Surrogate-model predictions

VIr3(111) grown on Ta(110) by surrogate r2SCAN+rVV10 → separation work 5.9 J m⁻²